Properties predicted by machine learning for real and hypothetical materials (not first-principles results).

Crystal & Space group & Case & Theory & Remark & Result \\
\hline
ScWO4Cl & P4/nmm & (102) surface & ML-r2SCAN & - & ionization potential (IP) 8.08 eV \\
InO6RuSr2 & C2/m, No. 12 & - & ML-r²SCAN+U & - & estimated bandgap 1.31 eV \\
Ag2AlCa4FeO8 & I-42m, No. 121 & - & ML-r2SCAN & - & ε_inf 4.49 \\
BiCuSr & P-6m2, No. 187 & - & ML-r²SCAN+rVV10 & - & enthalpy of formation -0.61 eV per atom \\
Cu4Li3Nb2Sn11Zr3 & Amm2, No. 38 & - & ML-r2SCAN & - & bulk resistivity at room temperature 66 micro-ohm cm \\
P-3m1 HfS2(0001) on Im-3m Cr(100) & - & - & ML-r²SCAN+rVV10 & this method failed a lab check & interfacial work of separation 1.63 J m⁻² \\
a-C23H7N23Zr47 (mass density 2.337 g cm⁻³) & - & - & ML-r²SCAN+rVV10 & a learned potential made the glass & formation energy -1.06 eV per atom \\
NaCo3Fe(PO4)3 & Pnnm & - & ML-r²SCAN+U & - & enthalpy of formation -2.14 eV per atom \\
Ir (001) coating on V2O5 (001) & - & - & ML-r²SCAN+rVV10 with HSE06 band edges & - & Schottky barrier Φn 0.46 eV \\
junction between ZnxCd1−xSe (x = 0.4375) and AlAs1−xSbx (x = 0.125), coherently strained to (001)-oriented GaAs & - & - & ML-HSE06 + spin-orbit coupling & this method failed a lab check & conduction band offset Ec(AlAs0.875Sb0.125) − Ec(Zn0.4375Cd0.5625Se) 0.60 eV \\
In3Ir2P2 & Cmcm, No. 63 & - & ML-r2SCAN & - & ωp 3.23 eV \\
TiRu on GaN(10-10) & - & - & ML-r²SCAN with HSE06 band edges & this method failed a lab check & Schottky barrier Φn 0.64 eV \\
CuHf2O7Rb4 & P-1, No. 2 & temperature: 300 K & ML-r2SCAN & - & κ_lat without phonon-isotope scattering 1.61 W m-1 K-1 \\
GeLu6O15Pt2 & P3m1, No. 156 & - & ML-r²SCAN0 & - & ε_inf 4.11 \\
Ru7Nb3O20 & Cmmm & - & ML-r2SCAN & - & modulus of elasticity in shear 97 GPa \\
AgS2Y & R-3m, No. 166 & - & ML-r2SCAN & - & ε(0) 15.0 \\
AgS4Y6 & R-3m, No. 166 & - & ML-r2SCAN & - & estimated bandgap 0.00 eV \\
ThZn2 & P63/mmc, No. 194 & - & ML-r2SCAN & - & bulk resistivity at room temperature 70 micro-ohm cm \\
monoclinic La2SiO5 (100) with a trigonal Sc2C (0001) overlayer & - & - & ML-r²SCAN+rVV10 with HSE06 band edges & this method failed a lab check & Schottky barrier Φn 1.23 eV \\
a-In2O3-HfO2-WO3 (33.3 mol% In2O3 and 8 mol% WO3, balance HfO2) & - & - & ML-r²SCAN+rVV10 & a learned potential made the glass & mass per unit volume 8.05 g/cm³ \\
PSbSiZn & I212121, No. 24 & - & ML-r²SCAN+rVV10 & - & mh 0.304 m_e \\
Al6Ge4Y2Zn & R-3m, No. 166 & - & ML-r2SCAN & - & ωp 4.15 eV \\
Ni5Ga3 on Ge(110) & - & - & ML-r²SCAN with HSE06 band edges & this method failed a lab check & Schottky barrier Φn 0.52 eV \\
Bi5Cr3 & Cmmm, No. 65 & - & ML-r2SCAN & - & ωp 3.51 eV \\
Pt3STm2 (10-10) & P63/mmc, No. 194 & - & an ML model of the study of adsorption in HSE06 (starting from r²SCAN's structures) & - & HSE06 adsorption energy of N -0.32 eV \\
CoNi2 & Immm & Ni migration by the vacancy mechanism, path: the easiest & ML-r²SCAN on a learned potential's paths & - & migration energy barrier 1.18 eV \\
Si (100) contacted by NbSn2 & - & - & ML-r2SCAN & - & interfacial energy 1.02 J m⁻² \\
a-BaO-Y2O3-ZrO2 (18.3 mol% Y2O3 and 11.8 mol% ZrO2, balance BaO) & - & - & ML-r²SCAN with HSE06's shift & a learned potential made the glass; this method failed a lab check & estimated optical gap E_opt from Tauc extrapolation 4.32 eV \\
Hf3Se4 & C2/m, No. 12 & - & ML-r2SCAN & - & bulk resistivity at room temperature 88 micro-ohm cm \\
BaSnV2O8 & P-3 & - & ML-r2SCAN & - & ε_inf 3.42 \\
GaIn2Sc6 & P42/mnm, No. 136 & - & ML-r2SCAN & - & estimated bandgap 0.00 eV \\
amorphous Si47Ta37Hf16 oxide & - & - & ML-r²SCAN+rVV10 & a learned potential made the glass & formation energy -3.08 eV per atom \\